Within ML-r2SCAN, BaRa2Ta2O11 (space group Imma) is found to have an atomization energy per atom of 5.8 eV per atom.

Sr₃Ge₃Zn (space group Cmcm) was studied in ML-r2SCAN+rVV10, where its atomization energy per atom equals 3.4 eV per atom.

Within ML-r2SCAN, GaPd₂Ba (space group Pna2₁) is found to have an atomization energy per atom of 3.9 eV per atom.

Within ML-r2SCAN+rVV10, SnInBSe₅ (space group C2/m) is found to have an atomization energy per atom of 3.6 eV per atom.

CrNb₂BC₂ (space group Cmcm) was studied in ML-r2SCAN, where its atomization energy per atom equals 6.9 eV per atom.

Within ML-r2SCAN, CuCr₈Mn₃Se₁₆ (space group Cc) is found to have an atomization energy per atom of 3.7 eV per atom.

Within ML-r2SCAN, PdIr₃Y₄ (space group I4/mmm) is found to have an atomization energy per atom of 6.1 eV per atom.

Fe₃CaC (space group Pm3̄m) was studied in ML-r2SCAN, where its atomization energy per atom equals 4.5 eV per atom.